Estimated by a model fitted to DFT

Formula; Symmetry; Case; Functional; Remark; Result
zinc-blende SiGe; F-43m; In on Si's site next to P on Ge's site, an ordered alloy; estimated HSE06; -; binding energy (Fermi level at the conduction band's bottom) 0.78 eV
rutile TiO2; P42/mnm; complex of a sulfur atom occupying an oxygen site and a chlorine atom at an interstitial site; ML-predicted HSE06; -; binding energy (positive if they attract) (S_O(+4) + Cl_i(+1) → S_O–Cl_i(+5)) 0.34 eV
4H-SiC; -; Sc at a site normally held by Si and substitutional Sn on the C site on neighbouring sites; ML-predicted HSE06; shallow levels aren't counted; 0/-1 ionization level above the VBM 1.55 eV
corundum (Al2O3); -; P occupying one O site in the first coordination shell of a single Y atom replacing Al; ML-estimated HSE06; shallow levels aren't counted; location of ε(+2/+1) above the valence band edge 2.18 eV
bixbyite Y2O3; -; nearest-neighbour pair of P occupying one Y site and substitutional Si on the Y site; ML-estimated HSE06; shallow levels aren't counted; transition level above valence band (+3/+1) 3.5 eV
hafnon, HfSiO4; -; nearest-neighbour pair of F substituting for O and interstitial N; surrogate HSE06; -; complex binding energy, F_O(+1) + N_i(-1) → F_O–N_i(0) 1.47 eV
rhombohedral LaAlO3; R-3c; nearest-neighbour configuration of a single Li atom replacing La and substitutional Ti on the La site; surrogate HSE06; -; complex binding energy for total charge -1 0.57 eV
hexagonal La2O3; -; interstitial Cu next to F on the O sublattice; estimated HSE06; -; binding energy (positive if they attract) (F_O(-1) + Cu_i(-1) → F_O–Cu_i(-2)) 0.74 eV
zinc-blende GaAs; -; Cu occupying one Ga site in the first coordination shell of F at a site normally held by As; estimated HSE06; -; complex binding energy, Cu_Ga(-2) + F_As(+2) → Cu_Ga–F_As(0) 1.94 eV
cubic BN; -; Ge on the B site next to a Si atom occupying a N site; ML-predicted HSE06; -; defect-pair binding energy for Ge_B(+1) + Si_N(+1) → Ge_B–Si_N(+2) -0.31 eV
monoclinic HfO2; -; K_Hf-Cu_i complex; surrogate HSE06; -; neutral binding energy 6 eV
zinc-blende GaSb; F-43m; F_Sb-P_Sb complex; ML-estimated HSE06; -; association energy for F_Sb(0) + P_Sb(0) → F_Sb–P_Sb(0) 0.28 eV